Estimated by a model fitted to DFT

formula; space group; system; theory; remark; result
molybdenite (MoS2); P63/mmc; N_S substitution next to an extra, interstitial C atom; ML-predicted HSE06; -; binding energy (positive if they attract) (N_S(-1) + C_i(+2) → N_S–C_i(+1)) 3.06 eV
4H-SiC; P63mc; complex of the F_i defect and Al substituting for C at nearest-neighbour separation; ML-HSE06; shallow levels aren't counted; thermodynamic 0/-1 level above the valence band 1.6 eV
GeO2; P42/mnm; Ga migration by the vacancy mechanism, rutile, on Ge's site, paired with a vacancy of Ge, charge -5; ML-estimated r2SCAN; -; kinetic barrier to long-range diffusion 2.55 eV
polar orthorhombic HfO2; -; carbon substituting for hafnium paired with manganese replacing a hafnium atom; surrogate HSE06; -; binding energy (positive if they attract) (C_Hf(+2) + Mn_Hf(+2) → C_Hf–Mn_Hf(+4)) 0.47 eV
bixbyite In2O3; -; Sc_In-Sn_In complex; estimated HSE06; -; binding energy for E_F pinned at the host's own trapped hole's level -0.2 eV
InGaZnO4; P2/m; Al_Ga substitutional defect immediately neighbouring Hf substituting for In, an ordered alloy; estimated HSE06; -; charge-neutral pair binding energy 0.06 eV
β-Si3N4; -; Zr_Si substitutional defect with interstitial Mn as its nearest neighbour; ML-HSE06; shallow levels aren't counted; location of ε(+3/+2) above the valence band edge 0.21 eV
silicon; -; Ta on the Si site next to a N interstitial; ML-estimated HSE06; -; binding energy (positive if they attract) (Fermi level at mid-gap) 1.12 eV
β-Ga2O3; -; Ba on Ga's site next to Mg on Ga's site; ML-HSE06; -; binding energy of the -2 complex -0.31 eV
θ-Al2O3; -; Zn in place of one Al atom beside a Mn atom occupying an Al site; ML-predicted HSE06; -; binding energy (positive if they attract) (Mn_Al(+1) + Zn_Al(-1) → Mn_Al–Zn_Al(0)) 0.68 eV
zircon, ZrSiO4; -; Zr monovacancy paired with Li on the Zr sublattice at nearest-neighbour distance; surrogate HSE06; -; binding energy (positive if they attract) (Li_Zr(-1) + v_Zr(-1) → Li_Zr–v_Zr(-2)) 1.22 eV
h-BN; P63/mmc; Ag_B-N_B complex; ML-predicted HSE06; shallow levels aren't counted; +1/0 ionization level above the VBM 1.12 eV
wurtzite GaN; -; phosphorus substituting for nitrogen paired with titanium substituting for gallium; ML-estimated HSE06; -; binding energy (positive if they attract) (between neutral defects) 0.19 eV
zinc-blende GaAs; -; S in interstitial configuration carrying total charge -2; estimated r2SCAN; -; rate-limiting migration barrier 1.05 eV
rutile (TiO2); -; Si_O-V_Ti pair; estimated HSE06; -; equilibrium binding energy at the host's own trapped hole's level 0.3 eV
C; Fd-3m; W on the C site next to a K atom at an interstitial site; surrogate HSE06; shallow levels aren't counted; (+3/+2) level measured from the valence band maximum 1.35 eV